{"compound": "monoclinic GeHg3O5", "space_group": "P2_1", "system": "O_i defect, defect formation energy minimized over growth conditions", "method": "ML-r2SCAN with HSE06 band edges", "remark": "further charges may be stable", "E_form (E_F at midgap) [eV]": 1.89}
{"compound": "monoclinic Ca2Li4MgN6Si2", "space_group": "C2/m", "system": "Fe_Ca defect, defect formation energy minimized over growth conditions", "method": "ML-r2SCAN with HSE06 band edges", "remark": "further charges may be stable", "E_form (E_F at midgap) [eV]": 1.76}
{"compound": "orthorhombic CdHgS2", "space_group": "Pna2_1", "system": "Cd_Hg defect, defect formation energy minimized over growth conditions", "method": "ML-r2SCAN+rVV10 with HSE06 band edges", "remark": "further charges may be stable", "E_form (E_F at midgap) [eV]": -0.07}
{"compound": "Mg7Si2O8(OH)6", "space_group": "P63", "system": "interstitial O, in the growth that favours it most", "method": "ML-r2SCAN with HSE06 band edges", "remark": "further charges may be stable", "E_form (E_F at midgap) [eV]": 2.46}
{"compound": "Zn4P6N12S", "space_group": "I-43m", "system": "interstitial Au, in the growth that favours it most", "method": "ML-r2SCAN with HSE06 band edges", "remark": "further charges may be stable", "E_form (E_F at midgap) [eV]": 4.79}
{"compound": "monoclinic Ba2O6SrW", "space_group": "C2/m", "system": "H_i defect, defect formation energy minimized over growth conditions", "method": "ML-r2SCAN with HSE06 band edges", "remark": "further charges may be stable", "E_form (E_F at midgap) [eV]": 0.11}
{"compound": "orthorhombic Ac3BSe6", "space_group": "Cmc2_1", "system": "As_Se defect", "method": "an ML model of the study of a defect (r2SCAN, against HSE06's band edges)", "remark": "further charges may be stable", "ΔH_f of the defect at E_F = E_VBM + E_g/2 in its most favorable growth limit [eV]": 1.72}
{"compound": "rhombohedral CdSnTe2", "space_group": "R3m", "system": "Cu_i defect", "method": "an ML model of the study of a defect (r2SCAN+rVV10, against HSE06's band edges)", "remark": "further charges may be stable", "ΔH_f of the defect at E_F = E_VBM + E_g/2 in its most favorable growth limit [eV]": 0.90}
{"compound": "Sn7PtO16", "space_group": "Immm", "system": "interstitial O, in the growth that favours it most", "method": "ML-r2SCAN with HSE06 band edges", "remark": "further charges may be stable", "E_form (E_F at midgap) [eV]": 3.44}
{"compound": "monoclinic AlCs6Sb5Se3", "space_group": "P2_1/c", "system": "Sb_Se defect, defect formation energy minimized over growth conditions", "method": "ML-r2SCAN+rVV10 with HSE06 band edges", "remark": "further charges may be stable", "E_form (E_F at midgap) [eV]": 0.72}
{"compound": "tetragonal FNa5Nd4O16Si4", "space_group": "I-4", "system": "S_F defect, defect formation energy minimized over growth conditions", "method": "ML-r2SCAN with HSE06 band edges", "remark": "further charges may be stable", "E_form (E_F at midgap) [eV]": 1.58}
{"compound": "orthorhombic CdCu2S2SiTe2", "space_group": "Fmm2", "system": "Zn_Cd defect, defect formation energy minimized over growth conditions", "method": "ML-r2SCAN with HSE06 band edges", "remark": "further charges may be stable", "E_form (E_F at midgap) [eV]": 0.15}